Estimates, from a fitted model

# ML-estimated bandgap [eV]; ML-estimated coefficient of thermal conductivity [W/(m K)]; ML-estimated heat of formation [eV/atom]; ML-estimated compression modulus [GPa]; ML-estimated hardness [GPa]
Er3AlS6 | 2.98, 1.71, -2.09, 79, 4.27
Pb2.78Sn0.22O4 | 2.42, 1.11, -1.16, 41.0, 2.63
Na2Si2Hg3Te8 | 1.29, 0.432, -0.36, 22.2, 1.09
Cr0.9Sb0.1S2 | 1.01, 5.2, -0.70, 53, 4.62
Cs2TeMo2.9W0.1O12 | 3.14, 1.06, -1.97, 40.8, 3.14
KAsPbS4 | 2.03, 0.86, -0.57, 18.5, 0.77
TlGaSe0.6S1.4 | 2.47, 0.73, -0.69, 33.3, 1.11
YbRb2Cl5 | 3.75, 1.10, -2.45, 17.9, 0.90
Ca2H4PtCl2 | 3.52, 2.05, -1.23, 36.6, 1.52
Zn0.2Ga0.8Sb0.84Te0.16 | 0.85, 6.3, -0.26, 56, 3.96
BaRu0.04Ti1.96O5 | 3.21, 2.47, -3.36, 125, 6.8
O3VZr | 1.63, 5.3, -3.15, 183, 12.4
Mg1.92Ca0.08Si | 0.82, 4.79, -0.24, 54, 5.2
SrPd2Se4 | 0.93, 1.26, -0.81, 43.4, 2.14
LiTiAg3Te4 | 1.36, 0.76, -0.48, 27.3, 1.63
Sr2.8Ca0.2Se3ClO8 | 4.50, 1.44, -2.12, 49.6, 2.62